Estimated by a model fitted to DFT

[surrogate HSE] beta-SiC, v_C-Ge_Si associate (remark: shallow levels aren't counted): double donor level (1+/2+) above Ev = 1.7 eV
[estimated HSE] HfO2 [Pca21], N_i-N_O associate: complex binding energy for neutral defects (> 0 is attractive) = 1.8 eV